formula & symmetry & method & result \\
\hline
MgBe6C2N2 & R-3m & ML-r²SCAN shifted to the HSE06 gap & index of refraction at 589 nm for light polarized perpendicular to the c-axis 2.44 \\
monoclinic MoO$_8$Se$_2$ & C2/m & ML-r²SCAN+rVV10 & stiffness coefficient c$_{13}$ 15 GPa \\
cubic ClNa & Fm$\bar{3}$m & ML-r²SCAN+rVV10 & cell volume per atom 22.0 Å^3/atom \\
cubic Ag$_8$La$_3$ & Im$\bar{3}$m & ML-r2SCAN meta-GGA & compressional wave velocity 3.39 km/s \\